Predictions of a model fitted to DFT for possibly hypothetical materials.

## a-Zn20.8In12.4Bi11O55.8
ML-r2SCAN+rVV10 results
remark: a learned potential made the glass
volumetric mass density: 6.98 g/cm^3

## cobalt-zirconium-tantalum metallic glass (62 at.% Co, 27 at.% Zr and 11 at.% Ta)
ML-r2SCAN results
remark: a learned potential made the glass
volumetric mass density: 9.26 g/cm^3

## a-Si24.5Zr11.3B3.1O30.5N30.5
ML-r2SCAN+rVV10 results
remark: a learned potential made the glass
volumetric mass density: 3.58 g/cm^3

## amorphous Zr92Si8 oxide
ML-r2SCAN+rVV10 results
remark: a learned potential made the glass
volumetric mass density: 5.28 g/cm^3

## amorphous Ni74Mo16Zn10
ML-r2SCAN results
remark: a learned potential made the glass
volumetric mass density: 9.29 g/cm^3

## a-Si19.7Al7.6P4.8Mg2.4O65.4
ML-r2SCAN+rVV10 results
remark: a learned potential made the glass
volumetric mass density: 2.39 g/cm^3

## a-Al21.4Ti14.4Zr1.1O63.1
ML-r2SCAN+rVV10 results
remark: a learned potential made the glass
volumetric mass density: 3.60 g/cm^3

## amorphous indium-germanium-tellurium-selenium (17 at.% In, 19 at.% Ge, 20 at.% Te and 44 at.% Se)
ML-r2SCAN+rVV10 results
remark: a learned potential made the glass
volumetric mass density: 5.14 g/cm^3

## amorphous Si74Mg26 oxynitride with 80% N
ML-r2SCAN+rVV10 results
remark: a learned potential made the glass
volumetric mass density: 2.95 g/cm^3

## amorphous In15Ge10Te75
ML-r2SCAN+rVV10 results
remark: a learned potential made the glass
volumetric mass density: 5.67 g/cm^3

## a-Ge27.3W3.5Sn1.3O67.8
ML-r2SCAN+rVV10 results
remark: a learned potential made the glass
volumetric mass density: 4.01 g/cm^3

## a-Ti20.3Ta9.3Lu2.6O67.8
ML-r2SCAN+rVV10 results
remark: a learned potential made the glass
volumetric mass density: 5.72 g/cm^3